About these data: all values are estimated by a machine-learned model of the named method and are neither calculated nor measured. Some random noise has been added.

The binding energy (positive if they attract) (between neutral defects) obtained with ML-estimated HSE06 for Al_i-Zn_i in zinc-blende SiGe (F-43m, modeled as an ordered alloy) is 0.8 eV.
For the silver-niobium pair (Ag(i)–Nb(Ge)) in zinc-blende Si0.5Ge0.5 (an ordered alloy), the E_bind (neutral defects, energy released on pairing) expected from ML-estimated HSE06 is about 1.97 eV.
Evaluating the cumulative binding energy for a monovacancy with one P and two B substituted in its first shell in diamond cubic Si (Fd-3m) (remark: all defects neutral) with ML-estimated HSE06 gives 2.63 eV.
For the attachment energy (one extra neutral interstitial joining a neutral cluster, positive if bound) for the Sc interstitial bound to the dopant-decorated vacancy Ga2V in silicon (Si), the ML-estimated HSE06 value is about 2.7 eV.
The E_b for neutral defects (energy cost of separating the pair) that ML-estimated HSE06 assigns to the Au_{Ge}–Zr_{i} pair in diamond-cubic germanium (Fd-3m) is 1.7 eV.
The ML-estimated HSE06 prediction for the interstitial detachment energy (cost of moving the added interstitial far from the cluster, all species neutral) of the Se4V complex in diamond cubic Si (Fd-3m) after capturing Pt at an interstitial site is about 1.34 eV.
The value we adopt for the ML-estimated HSE06 binding energy (positive if they attract) (between neutral defects) of fluorine on a lattice site complexed with an interstitial titanium atom in α-Ge is about 2.7 eV.
If ML-estimated HSE06 is used for a defect pair of cadmium replacing germanium and nitrogen in an interstitial position (Cd(Ge)–N(i)) in zinc-blende SiGe (ordered alloy), the resulting association energy for neutral pair from neutral constituents (energy cost of separating the pair) is about 1.5 eV.
What does ML-estimated HSE06 give for the association energy (neutral pair from neutral constituents, > 0 is attractive) of the S<sub>i</sub>-v<sub>Ge</sub> complex in α-germanium? 2.5 eV.
In the case of the GaIn3V complex in diamond-cubic Ge (Fd$\bar{3}$m), the cluster binding energy (isolated neutral vacancy and dopants minus the neutral cluster) from ML-estimated HSE06 is 3.9 eV.
The table lists the ML-estimated HSE06 binding energy (positive if they attract) (between neutral defects) for Sn on Ge's site next to interstitial Zr in diamond-cubic Ge (Fd-3m) as 0.46 eV.
The ML-estimated HSE06 value of the binding energy (positive if they attract) (between neutral defects) for the V(Ge)–Zn(Ge) pair in zinc-blende Si₀.₅Ge₀.₅ (an ordered alloy) is 1.30 eV.
Property: sequential binding energy (energy with which the preformed neutral cluster holds one further neutral interstitial); system: the F_i defect attached to a complex of one vacancy and two Bi on adjoining lattice sites in silicon-I; ML-estimated HSE06 value: 2.5 eV.
With exchange and correlation described by ML-estimated HSE06, the pair binding energy for neutral pair from neutral constituents (energy cost of separating the pair) for the (Sn_{Ge}–Li_{Si}) defect complex in zinc blende SiGe (chemically ordered alloy) is about 0.41 eV.
What does ML-estimated HSE06 give for the binding energy for neutral defects (positive means attraction) of a pair made of a substitutional Mo impurity and a substitutional Mo impurity (MoGe–MoGe) in α-Ge? 2.10 eV.
Note on a Be–Mn defect pair (Be_Si–Mn_i) in zinc-blende Si0.5Ge0.5 (long-range-ordered alloy): binding energy (positive if they attract) (between neutral defects) with ML-estimated HSE06 is 2.3 eV.
With ML-estimated HSE06, the E_bind (positive means attraction) for neutral defects for Ta on Ge's site next to interstitial Ru in zinc-blende SiGe (F-43m, an ordered alloy) is 1.35 eV.
Estimated sequential binding energy (energy with which the preformed neutral cluster holds one further neutral interstitial) for one F atom in an interstitial position bound to a complex of one vacancy and four As on adjoining lattice sites in Ge (ML-estimated HSE06): 0.84 eV.
